Estimates from a network trained on simulations for known or invented materials (not simulated directly).

[ML-r2SCAN+rVV10] amorphous potassium-niobium (86 at.% K and 14 at.% Nb, ρ = 1.972 g/cm³) (remark: a learned potential made the glass): E = 17.1 GPa